Estimates, from a fitted model

Columns: ML-estimated bulk modulus B [GPa]; ML-estimated Debye temperature θ_D [K]; ML-estimated linear thermal expansivity [10⁻⁶ K⁻¹]
Ru3Co5: 233 473 9.6
Ce3Tl7Au: 58 153 18.5
Al8N7: 208 958 3.8
Sm2Ti2Zn3Te3Se7: 39.9 214 13.8
LaSiO4: 129 465 7.6
RuN2: 339 709 4.8
Fe2GeO5: 157 540 8.1
YbCo2Ge2: 116 309 12.5